Neural-network predictions for possibly hypothetical materials (not calculations).

With ML-r²SCAN with HSE06 band edges, we obtain for a Mgᵢ center in MgMoO₄ (No. 63) (in the growth regime where the defect forms most readily) (remark: further charges may be stable) an energy of defect formation with the Fermi level at the gap centre of 0.42 eV.
Calculations on Cu on Te's site in GaGeTe (R-3m) (in the growth that favours it most) with ML-r²SCAN+rVV10 with HSE06 band edges (remark: further charges may be stable) yield an energy of defect formation with the Fermi level at the gap centre of 1.50 eV.
Calculations on Fe on Co's site in YCo2GeSbTe4 (I-42d) with an ML model of the study of a defect (r²SCAN+rVV10, against HSE06's band edges) (remark: further charges may be stable) yield a ΔH_f of the defect at E_F = E_VBM + E_g/2 in its most favorable growth limit of 0.64 eV.
Calculations on a V_{Ba} center in BaMg₂As₂ (No. 164) (in the growth regime where the defect forms most readily) with ML-r²SCAN+rVV10 with HSE06 band edges (remark: further charges may be stable) yield an energy of defect formation with the Fermi level at the gap centre of 1.35 eV.
With ML-r²SCAN+rVV10 with HSE06 band edges, we obtain for a Hᵢ center in Sb₂Se₃ (No. 62) (in the growth regime where the defect forms most readily) (remark: further charges may be stable) an energy of defect formation with the Fermi level at the gap centre of 1.07 eV.
Calculations on I on Te's site in CuVTe2 (I-42d) with an ML model of the study of a defect (r²SCAN+rVV10, against HSE06's band edges) (remark: further charges may be stable) yield a ΔH_f of the defect at E_F = E_VBM + E_g/2 in its most favorable growth limit of 1.32 eV.
Calculations on a N_{Sn} center in kesterite AgCuZnSnSe₄ (in the growth regime where the defect forms most readily) with ML-r²SCAN+rVV10 with HSE06 band edges (remark: further charges may be stable) yield an energy of defect formation with the Fermi level at the gap centre of 3.62 eV.
Calculations on a V_{Mg} center in MgZr₂O₅ (No. 63) (in the growth regime where the defect forms most readily) with ML-r²SCAN with HSE06 band edges (remark: further charges may be stable) yield an energy of defect formation with the Fermi level at the gap centre of 1.72 eV.
Calculations on a V_{Tl} center in ZrUTl₄Sn₂Te₈ (No. 2) (in the growth regime where the defect forms most readily) with ML-r²SCAN with HSE06 band edges (remark: further charges may be stable) yield an energy of defect formation with the Fermi level at the gap centre of -0.07 eV.
With ML-r²SCAN with HSE06 band edges, we obtain for a W_{Re} center in Li₅ReO₆ (No. 12) (in the growth regime where the defect forms most readily) (remark: further charges may be stable) an energy of defect formation with the Fermi level at the gap centre of 0.43 eV.
With ML-r²SCAN+rVV10 with HSE06 band edges, we obtain for As on S's site in La2Si2As2OsS8 (P-1) (in the growth that favours it most) (remark: further charges may be stable) an energy of defect formation with the Fermi level at the gap centre of 0.86 eV.
With ML-r²SCAN with HSE06 band edges, we obtain for a Ni_{Na} center in Na₂MgSi₅O₁₂ (No. 13) (in the growth regime where the defect forms most readily) (remark: further charges may be stable) an energy of defect formation with the Fermi level at the gap centre of 1.33 eV.
With ML-r²SCAN with HSE06 band edges, we obtain for a Pd_{Mg} center in Mg₂GaPN₄ (No. 31) (in the growth regime where the defect forms most readily) (remark: further charges may be stable) an energy of defect formation with the Fermi level at the gap centre of 3.80 eV.
Calculations on interstitial H in Bi4Si3O12 (I-43d) with an ML model of the study of a defect (r²SCAN, against HSE06's band edges) (remark: further charges may be stable) yield a ΔH_f of the defect at E_F = E_VBM + E_g/2 in its most favorable growth limit of 1.06 eV.
With ML-r²SCAN+rVV10 with HSE06 band edges, we obtain for a F_{S} center in RbNiPS₄ (No. 140) (in the growth regime where the defect forms most readily) (remark: further charges may be stable) an energy of defect formation with the Fermi level at the gap centre of 1.52 eV.
With ML-r²SCAN with HSE06 band edges, we obtain for an Y_{Sn} center in Rb₅Nd₄Sn₄O₁₆F (No. 82) (in the growth regime where the defect forms most readily) (remark: further charges may be stable) an energy of defect formation with the Fermi level at the gap centre of 1.00 eV.